ML-r²SCAN+rVV10 predicts that In₃₆OsTe₁₇O₁₈ [Cm] has a density of 6.30 g/cm³. ML-r2SCAN predicts that Ta₃W₄C₃ [I4/mmm] has a density of 16.7 g/cm³. ML-r2SCAN predicts that SrMnVN₃ [Cc] has a density of 4.74 g/cm³. ML-r²SCAN+rVV10 gives Sn₃Ge₆Se₈S₄ [P4] a density of 4.96 g/cm³. ML-r²SCAN+U gives AgCrF₆ [P1̄] a density of 4.42 g/cm³. ML-r2SCAN gives BeGeAsP [Cc] a density of 4.18 g/cm³. ML-r2SCAN gives Au₆GaHf [R3̄] a density of 16.5 g/cm³. ML-PBEsol predicts that Y4C2N [R-3m] has a density of 5.09 g/cm³.